Rough figures, taken from calculations and perturbed at random

Calculations on the Mg_Ga-Zn_Ga complex in β-Ga2O3 with approximate HSE06 (remark: the host may rearrange around Mg_Ga–Zn_Ga(+1)) yield a binding energy (attraction positive) for Mg_Ga(0) + Zn_Ga(+1) → Mg_Ga–Zn_Ga(+1) of 0.02 eV.
Calculations on B at a Si site paired with In on the Si site in diamond cubic Si [Fd-3m] with approximate HSE06 yield a 0/-1 level relative to the VBM of 0.45 eV.
With approximate HSE06, we obtain for As on the N site next to a Fe_Ga substitution in wurtzite GaN [P63mc] a binding energy of the neutral pair of 0.23 eV.
Calculations on the Al vacancy paired with the H interstitial at nearest-neighbour distance in wurtzite AlN with approximate HSE06 yield a transition level above valence band (0/-1) of 2.12 eV.
With approximate r2SCAN, we obtain for mobile interstitial N in the -1 charge state in 4H-SiC a kinetic barrier to long-range diffusion (within the (0 0 1) plane) of 2.34 eV.
With approximate HSE06, we obtain for mobile interstitial S [+2] in rhombohedral LaAlO3 a rate-limiting migration barrier (along [1 2 -1]) of 1.69 eV.
Calculations on substitutional lithium on the zinc sublattice next to nitrogen on the oxygen site in crystalline InGaZnO4, with Ga and Zn ordered in rows with approximate HSE06 (remark: Li_Zn–N_O(+4) has rearranged away from the named sites; Li_Zn–N_O(+4) may not be converged) yield a ε(+4/+3) above the valence band maximum of 1.04 eV.
With approximate HSE06, we obtain for La in place of one Al atom next to a Cu_i interstitial in α-Al2O3 a binding energy for all-neutral constituents of 0.28 eV.